Surrogate-model predictions

## rock-salt TbTe (100)/tetragonal V8N (110) junction
estimated r²SCAN+rVV10 results
W_sep: 2.17 J m⁻²

## hexagonal Cr2AlC (0001)/tetragonal ZrAl3 (001) junction
estimated r²SCAN+rVV10 results
W_sep: 4.53 J m⁻²

## Fm-3m HgF2(100) on Fm-3m CaO(100)
estimated r²SCAN+rVV10 results
W_sep: 1.39 J m⁻²

## P63/mcm Sc5Si3(0001) on P63/mmc Cd(0001)
estimated r²SCAN+rVV10 results
W_sep: 2 J m⁻²

## orthorhombic ZrPtGe (100)/orthorhombic CrB (111) junction
estimated r²SCAN+rVV10 results
W_sep: 3.54 J m⁻²

## In (101)/ZrSi (111) (FeB type) interface
estimated r²SCAN+rVV10 results
remark: this method has passed no lab check, and failed one on pairs that react
W_sep: 1.64 J m⁻²

## tetragonal V3B2 (201)/chalcopyrite CaGeN2 (001) junction
estimated r²SCAN+rVV10 results
remark: this method failed a lab check: work of separation
W_sep: 3.15 J m⁻²

## Ni (001)/B-terminated TiB2 (0001) (aluminium diboride type) interface
estimated r²SCAN+rVV10 results
remark: this method has passed no lab check, and failed one on pairs that react
W_sep: 5.67 J m⁻²

## orthorhombic Pd3B (110)/cubic RuAl (100) junction
estimated r²SCAN+rVV10 results
W_sep: 4.45 J m⁻²

## cubic Ge (111)/hexagonal ScAl3C3 (0001) junction
estimated r²SCAN+rVV10 results
W_sep: 1.77 J m⁻²

## trigonal Co2AlSi2 (01-11)/orthorhombic AlGaN2 (010) [wurtzite (10-10)] junction
estimated r²SCAN+rVV10 results
remark: this method failed a lab check: work of separation
W_sep: 2.05 J m⁻²

## tetragonal LaOCl (001)/rhombohedral NaYS2 (0001) junction
estimated r²SCAN+rVV10 results
W_sep: 0.24 J m⁻²

## CoAl (110)/Nb2C (01−12) (anti-CdI2 type) interface
estimated r²SCAN+rVV10 results
remark: this method has passed no lab check, and failed one on pairs that react
W_sep: 3.33 J m⁻²

## rutile RuO2 (100)/cubic Gd2O3 (110) junction
estimated r²SCAN+rVV10 results
remark: this method failed a lab check: work of separation
W_sep: 2.08 J m⁻²

## cubic LuMg (110)/hexagonal NbB2 (10-11) junction
estimated r²SCAN+rVV10 results
W_sep: 2.99 J m⁻²

## cubic LaPd3 (110)/orthorhombic OsAs2 (101) junction
estimated r²SCAN+rVV10 results
remark: this method failed a lab check: work of separation
W_sep: 2.6 J m⁻²